Provenance: each value below was estimated by a machine-learned model emulating the named method, and none was calculated or measured. Some random noise has been added.

Next is a single Ga atom replacing Si at the boundary between SiGe(001) and a film of TiGe$_{2}$ (remark: an idealized interface), where estimated r2SCAN puts the segregation energy at about -0.7 eV.
The estimated r2SCAN functional places the interface segregation energy (referenced to the dopant inside the semiconductor, negative if the best interface site attracts it) for Ge occupying one Si site at the buried interface of Sn (white tin)-covered Si(110) (remark: an idealized interface) at -0.2 eV.
Estimated r2SCAN predicts the interfacial dopant segregation energy for the a-SiO$_{1.22}$N$_{0.52}$/Si(001) heterointerface hosting Ni at an interstitial site (remark: an idealized interface; a learned potential made the glass) to be -0.2 eV.
Within estimated r2SCAN, the segregation energy for N at an interstitial site located at the Si(110)/Ti$_{3}$Cu$_{4}$ boundary (remark: an idealized interface) comes to -2.3 eV.
The estimated r2SCAN value of the segregation energy (final minus initial energy as the dopant leaves the semiconductor interior for the best interface site) for substitutional Al at the Ge(001) face beneath a layer of ZrSi$_{2}$ (C49) (remark: an idealized interface) is -0.6 eV.
For an extra Ta atom between lattice sites sitting between the a-Y$_{0.6}$B$_{0.4}$O$_{1.5}$ film and the Si(001) surface (remark: an idealized interface; a learned potential made the glass), the segregation energy (dopant energy at the best interface site minus that inside the semiconductor) expected from estimated r2SCAN is 0.0 eV.
Using estimated r2SCAN, we find that the best-site segregation energy for an extra Mo atom between lattice sites at the buried interface of V$_{5}$Si$_{3}$-covered Ge(001) (remark: an idealized interface) is -3.4 eV.
The best-site segregation energy (interface minus semiconductor interior) obtained with estimated r2SCAN for B occupying one Si site where IrSi meets SiGe(110) (remark: an idealized interface) is -0.1 eV.
The entry for an interface between a-HfSiO$_{4}$ and Si(001) containing the Pd interstitial (remark: an idealized interface; a learned potential made the glass) records the estimated r2SCAN minimum segregation energy (interface minus semiconductor interior, at the most favourable site) as -0.35 eV.
Applied to substitutional S on the Si site at the RuO$_{2}$/Si(001) interface (remark: an idealized interface), estimated r2SCAN gives the segregation energy (best interface site versus semiconductor bulk, negative values favour pile-up) as -2.66 eV.
For reference, the estimated r2SCAN best-site segregation energy (interface minus semiconductor interior) for an interstitial Na atom at the boundary between Ge(001) and a film of Sc$_{5}$Si$_{3}$ (remark: an idealized interface) is -1.07 eV.
